Approximate values from a learned model for materials that may not exist

When N2SZr3 (10-12) in P-3m1, no. 164 is calculated with ML-RPBE, the adsorption energy of H by RPBE is -0.31 eV.